Surrogate-model predictions

4H-SiC, As substituting for C next to F substituting for C
functional: ML-HSE06
binding energy of the complex (neutral defects, energy released on pairing): 1.82 eV